Estimated by a model fitted to DFT

nickel arsenide (10-10) deposited on bismuth orthosilicate (110) by surrogate r²SCAN+rVV10 (remark: this method failed a lab check: work of separation) → work of separation W_sep 0.62 J/m2
yttrium monoselenide (100) deposited on zinc aluminate (100) by surrogate r²SCAN+rVV10 (remark: this method failed a lab check: work of separation) → work of separation W_sep 2.53 J/m2
BaNbO3(110) deposited on TiAlN2(001) [rock salt (100)] by surrogate r²SCAN+rVV10 → work of separation W_sep 1.7 J/m2
NbIr3(100) deposited on Ti3InN(110) by surrogate r²SCAN+rVV10 → work of separation W_sep 5.78 J/m2
Pm(0001) deposited on beryllium oxide (0001)A by surrogate r²SCAN+rVV10 (remark: this method failed a lab check: work of separation) → work of separation W_sep 1.63 J/m2
TaRu(101) deposited on SrNbO3(010) by surrogate r²SCAN+rVV10 → work of separation W_sep 2.8 J/m2
silver(001)/indium oxide (110) (bixbyite structure) by surrogate r²SCAN+rVV10 (remark: this method failed a lab check: a work of adhesion's change between two substrates) → work of separation W_sep 1.27 J/m2
pentatungsten trisilicide (101) deposited on rhombohedral molybdenum disulfide (0001) by surrogate r²SCAN+rVV10 (remark: this method failed a lab check: work of separation) → work of separation W_sep 1.09 J/m2
lithium peroxide (10-12) deposited on cadmium telluride (100) by surrogate r²SCAN+rVV10 → work of separation W_sep 0.96 J/m2
titanium(III) oxide (01-12) deposited on trigonal silica(10-10) by surrogate r²SCAN+rVV10 (remark: this method failed a lab check: work of separation) → work of separation W_sep 3.74 J/m2
P4/nmm Ta2Se(001) on I4/mmm La2BiO2(103) by surrogate r²SCAN+rVV10 → work of separation W_sep 0.65 J/m2
Fm-3m PtSn2(110) on P4/mmm NbIr(110) by surrogate r²SCAN+rVV10 → work of separation W_sep 3 J/m2